Estimates for ideal, clean interfaces

formula	functional	remark	result
delafossite PtCoO₂(01-12) on cubic TmAu(110)	ML-estimated r2SCAN+rVV10	-	work of separation (WoS) 3.32 J m-2
P213 PdGa(100) on Fm-3m LaSe(100)	ML-estimated r2SCAN+rVV10	-	work of separation (WoS) 1.61 J m-2
I4/mcm CoSn2(100) on 4H SiC(0001)B	ML-estimated r2SCAN+rVV10	this method failed a lab check: work of separation	work of separation (WoS) 2.45 J m-2
monoclinic Nb₂Se₃(10-1) on inverse perovskite Ti₃InN(110)	ML-estimated r2SCAN+rVV10	-	work of separation (WoS) 2.43 J m-2
cubic ZrIr₃(111) on monoclinic SrGa₄O₇(100)	ML-estimated r2SCAN+rVV10	this method failed a lab check: work of separation	work of separation (WoS) 2.82 J m-2
hexagonal zinc(0001) on tetragonal Sr₂ZnN₂(001)	ML-estimated r2SCAN+rVV10	this method failed a lab check: work of separation	work of separation (WoS) 0.97 J m-2
I41/amd WB(112) on P-62m Pt2Ge(10-10)	ML-estimated r2SCAN+rVV10	-	work of separation (WoS) 3.61 J m-2
Pmmn Cu3Al(021) on Cmce CoGe2(201)	ML-estimated r2SCAN+rVV10	-	work of separation (WoS) 2.46 J m-2
cubic cadmium selenide (110) on orthorhombic calcium titanate (100)	ML-estimated r2SCAN+rVV10	-	work of separation (WoS) 0.47 J m-2
Fm-3m NbN(100) on Pm-3m CoGa(110)	ML-estimated r2SCAN+rVV10	-	work of separation (WoS) 2.32 J m-2
orthorhombic hafnium disilicide (010) on monoclinic strontium pyroborate (001)	ML-estimated r2SCAN+rVV10	this method failed a lab check: work of separation	work of separation (WoS) 1.17 J m-2
cubic carbon(100) on tetragonal barium trisulfide (001)	ML-estimated r2SCAN+rVV10	-	work of separation (WoS) 1.61 J m-2
orthorhombic Na₂PtO₂(011) on hexagonal aluminum nitride (0001)B	ML-estimated r2SCAN+rVV10	-	work of separation (WoS) 2.21 J m-2
Fm-3m ThSe(100) on Cmcm Hf3AlN(001)	ML-estimated r2SCAN+rVV10	-	work of separation (WoS) 1.56 J m-2
Fd-3m ScNi2(110) on I4/mmm ZrH2(101)	ML-estimated r2SCAN+rVV10	-	work of separation (WoS) 2.94 J m-2
Y(0001) on OsO2(110) (rutile structure)	ML-estimated r2SCAN+rVV10	this method has passed no lab check, and failed one on pairs that react	interfacial cleavage energy 5.15 J m-2
rhombohedral AgScO₂(0001) on antifluorite potassium telluride (111)	ML-estimated r2SCAN+rVV10	-	work of separation (WoS) 1.5 J m-2
L12 PaIr₃(100) on cubic cadmium sulfide (100)	ML-estimated r2SCAN+rVV10	this method failed a lab check: work of separation	work of separation (WoS) 2.78 J m-2
lead(001) in contact with hafnium germanate (001)	ML-estimated r2SCAN+rVV10	this method failed a lab check: a work of adhesion's change between two substrates	interfacial cleavage energy 0.44 J m-2
rhodium(001) in contact with molybdenum monoboride (110)	ML-estimated r2SCAN+rVV10	this method has passed no lab check, and failed one on pairs that react	interfacial cleavage energy 4.73 J m-2
Fm-3m LaMg3(110) on Cmcm ScSi(001)	ML-estimated r2SCAN+rVV10	-	work of separation (WoS) 1.79 J m-2
hexagonal Ti₃Se₄(10-10) on tetragonal Sr₄P₂O(001)	ML-estimated r2SCAN+rVV10	this method failed a lab check: work of separation	work of separation (WoS) 1.08 J m-2
rhombohedral bismuth triiodide (0001) on trigonal samarium oxysulfide (0001)	ML-estimated r2SCAN+rVV10	-	work of separation (WoS) 0.34 J m-2
tetragonal niobium tetratelluride (110) on hexagonal LiPd(10-10)	ML-estimated r2SCAN+rVV10	-	work of separation (WoS) 1.58 J m-2